Estimated by a model fitted to DFT

LaMg₃(100) (Fm-3m)/Ca₂Si(001) (Pnma) stack; ML-estimated r²SCAN+rVV10 (remark: this method failed a lab check: work of separation); work of separation (WoS): 1.25 J m⁻²
Pt₂Si₃(0001) (P6₃/mmc)/ZrMo₂(111) (Fd-3m) stack; ML-estimated r²SCAN+rVV10; work of separation (WoS): 4.36 J m⁻²
SrGa₂Te₄(110) (Cccm)/WSe₂(0001) (P6₃/mmc) stack; ML-estimated r²SCAN+rVV10; work of separation (WoS): 0.21 J m⁻²
Al3Sc(111) on N-ended TaN(10−12) (tungsten carbide structure); ML-estimated r²SCAN+rVV10 (remark: this method has passed no lab check, and failed one on pairs that react); interfacial cleavage energy: 2.91 J m⁻²
Pnma Ir3Si4(100) on Fd-3m Si(100); ML-estimated r²SCAN+rVV10 (remark: this method failed a lab check: work of separation); work of separation (WoS): 3.48 J m⁻²
WSi₂(001) (I4/mmm)/MgBr₂(0001) (P-3m1) stack; ML-estimated r²SCAN+rVV10 (remark: this method failed a lab check: work of separation); work of separation (WoS): 0.28 J m⁻²
Fm-3m AcH2(110) on P4mm BaTiO3(210); ML-estimated r²SCAN+rVV10 (remark: this method failed a lab check: work of separation); work of separation (WoS): 1.63 J m⁻²
P42/mnm RuO2(100) on P212121 Ag2SiO3(011); ML-estimated r²SCAN+rVV10 (remark: this method failed a lab check: work of separation); work of separation (WoS): 1.32 J m⁻²
Hf₂Ge(101) (I4/mcm)/LaCu₂(10-11) (P6/mmm) stack; ML-estimated r²SCAN+rVV10; work of separation (WoS): 2.59 J m⁻²
Hf₃Si₂(100) (P4/mbm)/TaN(100) (Fm-3m) stack; ML-estimated r²SCAN+rVV10; work of separation (WoS): 3.09 J m⁻²
Rb₂P₃(001) (Fmmm)/CaO₂(001) (I4/mmm) stack; ML-estimated r²SCAN+rVV10; work of separation (WoS): 0.39 J m⁻²
Re(0001)/HfSiO₄(100) (zircon type) interface; ML-estimated r²SCAN+rVV10 (remark: this method failed a lab check: a work of adhesion's change between two substrates); interfacial cleavage energy: 0.95 J m⁻²
HfC(100) (Fm-3m)/Ta₂Si(211) (I4/mcm) stack; ML-estimated r²SCAN+rVV10; work of separation (WoS): 2.81 J m⁻²
I41md TaAs(103) on Fm-3m VN(100); ML-estimated r²SCAN+rVV10; work of separation (WoS): 1.36 J m⁻²
AlNbO₄(110) (C2/m)/Ba₃SiO₅(112) (I4/mcm) stack; ML-estimated r²SCAN+rVV10; work of separation (WoS): 1.06 J m⁻²
P21/c Ca3WO6(010) on P42/mnm Bi2MgO6(110); ML-estimated r²SCAN+rVV10; work of separation (WoS): 1.67 J m⁻²
Si(111) (Fd-3m)/CoF₂(100) (P4₂/mnm) stack; ML-estimated r²SCAN+rVV10; work of separation (WoS): 1.65 J m⁻²
Mo₅Si₃(100) (I4/mcm)/ScN(100) (Fm-3m) stack; ML-estimated r²SCAN+rVV10 (remark: this method failed a lab check: work of separation); work of separation (WoS): 2.16 J m⁻²
YGa₂(0001) (P6/mmm)/Ag₅SbS₄(110) (Cmc2₁) stack; ML-estimated r²SCAN+rVV10 (remark: this method failed a lab check: work of separation); work of separation (WoS): 2.47 J m⁻²
In(110) (I4/mmm)/KLaTe₂(0001) (R-3m) stack; ML-estimated r²SCAN+rVV10 (remark: this method failed a lab check: work of separation); work of separation (WoS): 0.44 J m⁻²
Ti₂AlC(0001) (P6₃/mmc)/NbIr(100) (P4/mmm) stack; ML-estimated r²SCAN+rVV10; work of separation (WoS): 5.37 J m⁻²
Zn(0001) (P6₃/mmc)/Pt₂Si(100) (I4/mmm) stack; ML-estimated r²SCAN+rVV10; work of separation (WoS): 2.44 J m⁻²
LaS(100) (Fm-3m)/TaO₂(100) (P4₂/mnm) stack; ML-estimated r²SCAN+rVV10; work of separation (WoS): 1.17 J m⁻²
BaAgP(0001) (P6₃/mmc)/Al₅C₃N(0001) (P6₃/mmc) stack; ML-estimated r²SCAN+rVV10; work of separation (WoS): 0.59 J m⁻²
VNi₃(001) (I4/mmm)/NiGe(011) (Pnma) stack; ML-estimated r²SCAN+rVV10; work of separation (WoS): 3.53 J m⁻²
CuAu(101) on MoC(10−10) (tungsten carbide structure); ML-estimated r²SCAN+rVV10 (remark: this method has passed no lab check, and failed one on pairs that react); interfacial cleavage energy: 2.95 J m⁻²
Si(100) (Fd-3m)/Ba₂BiSbO₆(01-12) (R-3) stack; ML-estimated r²SCAN+rVV10; work of separation (WoS): 1.45 J m⁻²
TiGa₃(001) (I4/mmm)/ZrO₂(111) (Fm-3m) stack; ML-estimated r²SCAN+rVV10 (remark: this method failed a lab check: work of separation); work of separation (WoS): 1.02 J m⁻²
R-3m SrUO4(01-12) on R-3m RbYS2(11-20); ML-estimated r²SCAN+rVV10; work of separation (WoS): 0.85 J m⁻²
Ta₅B₆(010) (Cmmm)/Rb₂SnCl₆(100) (Fm-3m) stack; ML-estimated r²SCAN+rVV10 (remark: this method failed a lab check: work of separation); work of separation (WoS): 0.45 J m⁻²
KNdS₂(10-14) (R-3m)/AlInP₂(100) (P-4m2) [zincblende (110)] stack; ML-estimated r²SCAN+rVV10; work of separation (WoS): 0.64 J m⁻²
NbGe₂(10-11) (P6₂22)/ZrSiSe(001) (P4/nmm) stack; ML-estimated r²SCAN+rVV10; work of separation (WoS): 0.79 J m⁻²